Task: estimate the ML-r2SCAN result for LaAg2Zn3 (P6/mmm, #191).
Answer: bulk elastic modulus 85 GPa

Q: What does ML-r2SCAN give for Mn3Al2O8 (P4/n, #85)?
A: The static dielectric constant is 12.3.

Task: estimate the ML-r2SCAN on a learned potential's paths result for S migration by the vacancy mechanism in La3FeBS7 (P63) (charge: -2, path: the easiest).
Answer: diffusion energy barrier 0.99 eV

Q: What does ML-DD-RSH-CAM give for a H_N center in C5H10ErNO8 (P21, #4) (remark: further charges may be stable; 4f levels left out)?
A: The (+1/0) defect level above the top of the valence band is 4.06 eV.

Task: estimate the ML-r2SCAN result for the (10-1) face of ZnAl4Te7 (P21, #4).
Answer: surface energy γ 0.34 J m⁻²

Q: What does ML-r2SCAN+U give for NaDyCu6O8 (Pm-3, #200)?
A: The E_form is -1.38 eV per atom.

Q: What does ML-r2SCAN give for a neutral F vacancy in CaZrF6 (P21/c) (F-rich)?
A: The E_form is 6.53 eV.

Task: estimate the ML-r2SCAN result for amorphous Zn33.6Y13.7O49.5N3.2 (remark: a learned potential made the glass).
Answer: static k value 15.1

Q: What does ML-r2SCAN give for Au3Ga on amorphous Al2O3 with 4.5 O/nm² between them (remark: a learned potential made the glass)?
A: The work of adhesion Wad for rigid separation is 2.81 J m⁻².

Task: estimate the ML-HSE06 on a learned potential's paths result for Hg vacancy hopping in HgAs2 (C2/c, #15) (path: the easiest).
Answer: diffusion energy barrier 0.71 eV

Q: What does ML-r2SCAN give for Ga7FeP8 (F-43m, #216)?
A: The isotopically pure average lattice thermal conductivity at 300 K (r2SCAN, BTE) is 64 W m-1 K-1.

Q: What does ML-RPBE give for the (111) face of Hf11N12 (P-1, #2)?
A: The O adsorption energy (RPBE) is -1.18 eV.